ML-r²SCAN gives the Nb-Rh-Al compound NbRh$_6$Al$_5$ (space group #65) an average interband contribution to Im(ε) in the 800–2500 nm range of 26. ML-r2SCAN+rVV10 gives samarium scandium antimonide (SmScSb$_2$) (space group #59) an average interband contribution to Im(ε) in the 800–2500 nm range of 12.